A fitted model's guesses.

monolayer ZrSe3 on PtTe2 / ML-r2SCAN+rVV10 / unrelaxed work of separation: 0.40 J/m²